{"compound": "V5Ge", "space_group": "Cmmm", "method": "ML-DFT (r2SCAN)", "universal anisotropy index": 0.29}
{"compound": "TiCa6Cu", "space_group": "P4/mmm, no. 123", "method": "ML-DFT (r2SCAN)", "universal anisotropy index": 0.97}
{"compound": "MoMnAu", "space_group": "P-1", "method": "ML-DFT (r2SCAN)", "universal anisotropy index": 1.76}
{"compound": "La12Ta2Ag6Sn4Pt15", "space_group": "Pmmm, no. 47", "method": "ML-DFT (r2SCAN)", "universal anisotropy index": 0.38}
{"compound": "Y3Au2Ge2", "space_group": "R3m", "method": "ML-DFT (r2SCAN)", "universal anisotropy index": 0.54}
{"compound": "C4F12BN", "space_group": "P42/mnm", "method": "ML-r2SCAN+rVV10", "universal anisotropy index": 1.34}
{"compound": "C11H10GeN2O5", "space_group": "P-1", "method": "ML-r2SCAN+rVV10", "universal anisotropy index": 6.1}
{"compound": "Bi4TcFe3O12", "space_group": "P1, no. 1", "method": "ML-r2SCAN+U", "universal anisotropy index": 1.08}
{"compound": "Na2SrCl4", "space_group": "Cmcm, no. 63", "method": "ML-DFT (r2SCAN)", "universal anisotropy index": 0.59}
{"compound": "Fe3Co3GeAs2", "space_group": "P-62m, no. 189", "method": "ML-DFT (r2SCAN)", "universal anisotropy index": 0.200}
{"compound": "YMg2CoPt2Sn3", "space_group": "Amm2, no. 38", "method": "ML-DFT (r2SCAN)", "universal anisotropy index": 0.29}
{"compound": "Li2RhCuAs2O2", "space_group": "P-4m2, no. 115", "method": "ML-DFT (r2SCAN)", "universal anisotropy index": 1.72}
{"compound": "Ba2Ge5N8", "space_group": "Pmn21, no. 31", "method": "ML-DFT (r2SCAN)", "universal anisotropy index": 0.165}
{"compound": "Ti2VOAg", "space_group": "P4/mmm, no. 123", "method": "ML-DFT (r2SCAN)", "universal anisotropy index": 0.261}
{"compound": "SrGa2(SeO3)4", "space_group": "P-1, no. 2", "method": "ML-DFT (r2SCAN)", "universal anisotropy index": 1.04}
{"compound": "Ca2Pd3", "space_group": "Fdd2, no. 43", "method": "ML-DFT (r2SCAN)", "universal anisotropy index": 0.63}